crystal; functional; contact potential [eV]
Fm-3m TiN(100) on Cmmm BiTi8O7(010); ML-r²SCAN+rVV10; -0.39
Li(110)/Gd₂BiO₂(001) interface; ML-r²SCAN+rVV10; -1.66